A machine-learned model estimated all of the following values to approximate the stated functional; they are not calculations or measurements. Some random noise has been added.

When a layer of Ag(111) on a substrate of Ti-ended Mn5Si3-type Ti5Si3(10-11) with B at 1/2 monolayer coverage sandwiched between them (remark: not checked against measurements) is treated with surrogate r2SCAN, the relaxed work of separation (impurity left on the energetically preferred surface) is 1.4 J/m2.
With the surrogate r2SCAN+rVV10 functional, the relaxed film-substrate work of separation for the Mo(110)/TaN-ended Ta2N(11-21) (ε-Fe2N structure) interface after the addition of Ti at a coverage of 0.38 ML (remark: this method has passed no lab check, and failed one on pairs that react) works out to 4.1 J/m².
Within surrogate HSE06, the binding energy for one Pd atom in place of a host Si atom and one Hf atom in an interstitial position on neighbouring sites in silicon (remark: all defects neutral) comes to about 2.0 eV.
The table lists the surrogate r2SCAN segregation energy for an extra Au atom between lattice sites at the buried interface of Pd2Ge-covered Si(111) (remark: an idealized interface) as -2.1 eV.
Surrogate HSE06 puts the neutral-pair binding energy (positive when the pair is more stable than its separate neutral parts) for Al at a site normally held by W directly beside a single Mn interstitial in bulk 2H-WS2 at about 1.8 eV.
We report the surrogate HSE06 incremental binding energy (separate cluster and interstitial minus the combined complex, all neutral) for a single C4V defect in Ge after capturing an interstitial Hf atom as 6.4 eV.
Surrogate HSE06 | the 1NN complex of the C_i defect with a single Re atom replacing Ge in Ge | binding energy (neutral pair relative to its separate neutral parts, positive if bound) | about 2.36 eV
Entry for one Ag atom in an interstitial position at the interface that Si(001) forms with Re (remark: an idealized interface): surrogate r2SCAN segregation energy = -2.74 eV.
If you need the interfacial dopant segregation energy for an interface between RhSi (FeSi type) and Ge(001) containing P at a site normally held by Ge (remark: an idealized interface), surrogate r2SCAN gives -1.3 eV.
Checked the surrogate HSE06 association energy (energy released on pairing, with all species neutral) for a defect pair in BN (P63/mmc) with one H atom in an interstitial position next to N at an interstitial site and got 3.68 eV.
Note on an interface holding S at 10.6 atoms per nm² between W(110) and TaN-ended ε-Fe2N-type Ta2N(10-11) (remark: this method has passed no lab check, and failed one on pairs that react): relaxed work of separation (impurity left on the energetically preferred surface) with surrogate r2SCAN+rVV10 is 2.0 J/m2.
Going by surrogate r2SCAN, the work of adhesion (energy per area to part the interface into relaxed surfaces, leaving the impurity where the energy is lower) for the Sn(100)/SiC(11-20) (4H structure) interface with Cl at a coverage of 2/3 ML (remark: not checked against measurements) should be 0.77 J/m2.
